A fitted model's guesses for real and hypothetical materials (not calculations):

Formula; Space group; Case; Theory; Phonon frequency below which 90% of the heat is carried [cm-1]
Dy3YO6; R-3; at 300 K; ML-r2SCAN; 116
SnTaO(PO4); Pnma; at 300 K; ML-r2SCAN+U; 358
AmSb5O12; R-3m; at 300 K; ML-r2SCAN; 230
Bi2NiO5; Cc; at 300 K; ML-r2SCAN+U; 134
Ac2GeO5; Pnma; at 300 K; ML-r2SCAN; 175
HfTi3Hg4O12; C2/c; at 300 K; ML-r2SCAN; 281
Ba2Bi2O5; P21/c; at 300 K; ML-r2SCAN; 293
As2OTe2; P1; at 300 K; ML-r2SCAN+rVV10; 132